Neural-network predictions for real and hypothetical materials (not first-principles results).

ML-r2SCAN run on Ru in Rh at 600 K finished: GB segregation free energy = -0.1 eV
ML-r2SCAN run on I solute in Cu at 750 K finished: GB segregation free energy = -1.3 eV
ML-r2SCAN run on Pd in Au at 600 K finished: GB segregation free energy = -0.1 eV
ML-r2SCAN run on Te solute in Al at 750 K finished: GB segregation free energy = -1.1 eV
ML-r2SCAN run on Sn solute in Ag at 700 K finished: GB segregation free energy = -0.1 eV
ML-r2SCAN run on W in Al at 900 K finished: GB segregation free energy = -0.3 eV
ML-r2SCAN run on Rh solute in Ni at 850 K finished: GB segregation free energy = -0.2 eV
ML-r2SCAN run on Ca solute in Al at 400 K finished: GB segregation free energy = -1.1 eV
ML-r2SCAN run on Mg solute in Cu at 650 K finished: GB segregation free energy = -0.5 eV
ML-r2SCAN run on Cu solute in Au at 550 K finished: GB segregation free energy = -0.1 eV
ML-r2SCAN run on P in Al at 400 K finished: GB segregation free energy = -0.6 eV
ML-r2SCAN run on Ca solute in Ni at 500 K finished: GB segregation free energy = -1.6 eV
ML-r2SCAN run on Au solute in Cu at 550 K finished: GB segregation free energy = -0.3 eV
ML-r2SCAN run on Se solute in Ni at 650 K finished: GB segregation free energy = -0.9 eV
ML-r2SCAN run on Mn in Pd at 650 K finished: GB segregation free energy = 0.0 eV
ML-r2SCAN run on Ta solute in Rh at 650 K finished: GB segregation free energy = -0.2 eV